Estimates, from a fitted model

# ML-estimated Debye characteristic temperature [kelvin]; ML-estimated melting temperature [K]
Ag3 Sb4 Sm3 is 245, 1600
Fe2 Sn1 Zr1 is 411, 1800
Ge1 Li1 Mn2 is 366, 1200
Au1 La5 Pb3 is 149, 1500
Ba1 Cr2 P2 (I4/mmm) is 349, 1700
Nb1 Sb1 Ta1 is 269, 2100
Mn1 Ni1 O1 is 406, 1600
Al1 Ba2 O6 Os1 is 448, 2000
NTi4Y is 425, 1900
Sn1 Te3 is 149, 780
C2 Os1 is 605, 2300
Sm0.85Nd0.15 is 162, 1300
Nb1 Sb1 is 341, 1900
TaSe1.9Te0.1 (R3m) is 197, 1600
Pt7 Zr3 is 275, 2200
As1 Se2 Sn2 is 190, 880
Li2Pt3C is 220, 1300
B6 Nd3 Ru8 is 333, 2100
Lu1 Pt4 Tl1 is 216, 1900
Mg2Pd3Sn5 is 258, 1000
Lu2 Pd2 Sn1 is 208, 1600
MgPd1.25Sb0.4Mn0.6 is 246, 1300
O1 Pr1 S1 Se1 Tm1 is 269, 1900
Cd1 Cs1 P1 is 193, 1100
As2 Ir2 Sr1 is 200, 1700
Ge3 Ho2 Mg3 O12 is 504, 1900
Si2FeP3 is 592, 1400
GaBP is 543, 1300
Cr1 In6 O2 is 200, 850
Eu1 Ni1 V3 is 282, 1300
Co2 Pt1 Ti1 (Fm-3m) is 399, 1800
Dy6 Gd7 Pd3 Re9 Si15 is 313, 1900